Crystal; Symmetry; System; Functional; Result
Fe7Pt; Im-3m, no. 229; (110) surface plane; ML-RPBE; adsorption energy of H by RPBE -0.54 eV
PbInSeI; R3m, no. 160; (01-18) surface plane; ML-r²SCAN; adsorption energy of CO by r2SCAN -0.18 eV
Cu6BiTe4Se2; I4/mmm; (001) surface; an ML model of the study of adsorption in HSE06 (starting from r2SCAN's structures); adsorption energy of H2O by HSE06 -0.21 eV
Zr5GeNb3; P6_3/mcm, no. 193; (10-10) surface plane; an ML model of the study of adsorption in HSE06 (starting from r2SCAN's structures); adsorption energy of O by HSE06 -3.31 eV
Nb7MoN12; Pm, no. 6; (101) surface plane; ML-RPBE; adsorption energy of H by RPBE -0.76 eV
WPd2Zn; P4/mmm, no. 123; (102) surface plane; ML-r²SCAN; adsorption energy of O by r2SCAN -1.54 eV
GeRu3; Pm-3m; (111) surface; an ML model of the study of adsorption in HSE06 (starting from r2SCAN's structures); adsorption energy of F by HSE06 -0.06 eV
CoPd7Bi6Sb10; R-3, no. 148; (01-12) surface plane; an ML model of the study of adsorption in HSE06+D4 (starting from r2SCAN's structures); adsorption energy of COOH by HSE06+D4 -0.84 eV
Th2Sn5N2; I4/mmm, no. 139; (211) surface plane; ML-r²SCAN; adsorption energy of H by r2SCAN -0.25 eV
RuNiSn2; Pmc2_1, no. 26; (110) surface plane; ML-RPBE; adsorption energy of H by RPBE -0.47 eV
Lu2TiO5; Pnma, no. 62; (210) surface plane; ML-r²SCAN; adsorption energy of OH by r2SCAN 1.22 eV
CoMnSe3; Pca21; (011) surface; an ML model of the study of adsorption in HSE06+D4 (starting from r2SCAN+rVV10's structures); adsorption energy of CO by HSE06+D4 -1.02 eV
La2CoGa2; C2/m, no. 12; (201) surface plane; ML-r²SCAN; adsorption energy of H by r2SCAN -0.79 eV
Fe2Pd8Si; C2/m; (130) surface; an ML model of the study of adsorption in HSE06+D4 (starting from r2SCAN+rVV10's structures); adsorption energy of H by HSE06+D4 -0.62 eV
HfCoRuSn; F-43m, no. 216; (110) surface plane; ML-r²SCAN; adsorption energy of F by r2SCAN -1.93 eV
Y2PtGe; Amm2, no. 38; (111) surface plane; ML-RPBE; adsorption energy of H by RPBE -0.62 eV